A fitted model's guesses for materials that may not exist (not calculations):

With ML-r2SCAN meta-GGA, we obtain for a neutral Y vacancy in Rb3Y7H9NO19 (space group Pnma) (Y-rich) a defect formation energy of 12.58 eV.
Calculations on Ba7La7Sc3Zn3 (space group P21/m) with ML-r2SCAN meta-GGA yield a predicted band gap of 0.00 eV.
Calculations on HgLaCsS3 (space group Cmcm) with ML-r2SCAN meta-GGA yield an electronic permittivity by r2SCAN of 4.81.
Calculations on a (001)-oriented surface of Zn3BeSr2P4 (space group P21/m) with ML-r2SCAN meta-GGA yield an adsorption energy of H2O by r2SCAN of -0.85 eV.
With ML-r2SCAN+rVV10, we obtain for amorphous TiO2-B2O3-Bi2O3 (30.5 mol% B2O3 and 2 mol% Bi2O3, balance TiO2) (remark: a learned potential made the glass) a formation energy of -2.89 eV/atom.
With ML-r2SCAN+rVV10, we obtain for Au3WNi2La12S6 (space group P2/m) a plasma frequency of 2.09 eV.
With ML-r2SCAN with HSE06 band edges, we obtain for a Se atom occupying a F lattice site in Sr3BaF8 (space group Pm-3m) (remark: further charges may be stable) a transition level above valence band (+1/0) of 3.48 eV.
With ML-r2SCAN meta-GGA, we obtain for a-SiO2 with a BiLa overlayer (remark: a learned potential made the glass; this method failed a lab check) an effective work function of 3.17 eV.